# Surrogate-model predictions for real and hypothetical materials (not calculations)

Task: estimate the ML-r2SCAN+rVV10 result for Cs2HI (R-3m).
Answer: electron effective mass 0.58 m_0

Q: What does ML-r2SCAN meta-GGA give for BeB16N16 (P3m1)?
A: The electron effective mass is 0.58 m_0.